# Surrogate-model predictions for known or invented materials (not calculations)

| Formula | Space group | Functional | Valence-band hole effective mass [mₑ] |
|---|---|---|---|
| C16H14N2O5 | P-1 | ML-r2SCAN+rVV10 | 9.5 |